To the reader: each result here is what a machine-learned model estimates the named functional would give, not a calculation or measurement. Some random noise has been added.

The short answer is that the ML-predicted HSE06 binding energy Eb (isolated defects minus complex) for neutral pair from neutral constituents for interstitial Ag neighboring a H atom occupying an O lattice site in tetragonal SnO is 0.69 eV.
If you need the Eb for neutral defects (> 0 is attractive) for a Bi atom occupying a S lattice site adjacent to a Fe atom occupying a W lattice site in 2H-WS2 (P6_3/mmc, hexagonal), ML-predicted HSE06 gives 1.1 eV.
As for Sc on Al's site next to interstitial Sc in α-Al2O3 (R-3c), the binding energy (positive if they attract) (between neutral defects) with ML-predicted HSE06 comes out at 0.90 eV.
When Cl on O's site next to interstitial Cl in cubic Y2O3 (Ia-3) is treated with ML-predicted HSE06, the pairing energy for neutral defects (> 0 is attractive) is 3.5 eV.
In the case of a defect pair of As incorporated on the O sublattice and Cl incorporated on the O sublattice in alpha-Al2O3 (#167), the binding energy of the complex (isolated defects minus complex) for neutral pair from neutral constituents from ML-predicted HSE06 is 4.51 eV.
The value we adopt for the ML-predicted HSE06 pairing energy for neutral pair from neutral constituents (energy released on pairing) of the $\mathrm{Cr_{Cu}}$-$\mathrm{P_{O}}$ complex in cuprite Cu$_{2}$O is 1.6 eV.
In the case of Bi on Al's site next to interstitial Zr in zinc-blende AlAs (F-43m), the association energy (neutral defects, positive means attraction) from ML-predicted HSE06 is 1.43 eV.
The binding energy Eb (neutral defects, positive if bound) for Bi on O's site next to W on In's site in bixbyite In2O3 (Ia-3), according to ML-predicted HSE06, is -0.8 eV.
When a pair of adjacent defects in single-layer WSe2 comprising the Cu_W substitutional defect and one titanium atom in place of a host W atom is treated with ML-predicted HSE06, the association energy (energy released on pairing, with all species neutral) is 0.8 eV.
Q: What is the ML-predicted HSE06 E_b (> 0 is attractive) for neutral pair from neutral constituents for the Y–Mo complex (YAl–MoAl) in aluminium nitride? A: 0.57 eV.
Based on ML-predicted HSE06, the binding energy (positive if they attract) (between neutral defects) for Li(i)-F(O) in bixbyite indium oxide (Ia-3) is estimated at -0.1 eV.
For a system consisting of a defect pair of a N vacancy defect and As at the Al position in wurtzite aluminium nitride, the ML-predicted HSE06 complex binding energy (neutral defects, positive = bound) is 1.60 eV.
